Ti2NaSbO6 in R3, No. 146, (0001) slab, from the bulk band edges by ML-r2SCAN meta-GGA → ionization potential 4.9 eV
AlBaH4I in C2/m, No. 12, (100) slab, from the bulk band edges by ML-r2SCAN meta-GGA → ionization potential 6.1 eV
Tl4Zr2Se5O5 in C2/m, No. 12, (10-1) slab, from the bulk band edges by ML-r2SCAN meta-GGA → ionization potential 5.1 eV
ZnBeSe2 in Pmn21, (010) surface, from the bulk band edges by ML-r2SCAN meta-GGA → ionization potential 5.8 eV
VPO5 (vanadyl phosphate) in Pc, No. 7, (010) slab, from the bulk band edges by ML-r2SCAN meta-GGA → ionization potential 8.9 eV
ordered K0.5Na0.5Br2 in Pnna, No. 52, (001) slab, from the bulk band edges by ML-r2SCAN+rVV10 → ionization potential 6.5 eV
Fe4Sb2O9 in P321, No. 150, (01-12) slab, from the bulk band edges by ML-HSE06 hybrid DFT → ionization potential 6.6 eV
GaSb (gallium antimonide) in P63mc, No. 186, (10-12) slab, from the bulk band edges by ML-HSE06 hybrid DFT → ionization potential 4.6 eV
NiCu3ZnMn2O9 in P21/m, No. 11, (001) slab, from the bulk band edges by ML-r2SCAN meta-GGA → ionization potential 5.4 eV
CaSnO3 (calcium stannate) in P21/c, No. 14, (010) slab, from the bulk band edges by ML-r2SCAN+rVV10 → ionization potential 6.9 eV
PbK4Br6 in R-3c, No. 167, (11-20) slab, from the bulk band edges by ML-HSE06 hybrid DFT → ionization potential 6.1 eV
ZnCu4S3 in C2, No. 5, (102) slab, from the bulk band edges by ML-HSE06 hybrid DFT → ionization potential 5.6 eV
Rb2Te3 in Cmc21, No. 36, (010) slab, from the bulk band edges by ML-HSE06 hybrid DFT → ionization potential 4.0 eV
ScSnTaS6 in P42nm, (100) surface, from the bulk band edges by ML-HSE06 hybrid DFT → ionization potential 6.9 eV
Bi2Ba2Sr in P-3m1, No. 164, (10-11) slab, from the bulk band edges by ML-r2SCAN+rVV10 → ionization potential 2.9 eV
Hf2MnAg2As2Se9 in P-1, (113) surface, from the bulk band edges by ML-HSE06 hybrid DFT → ionization potential 5.7 eV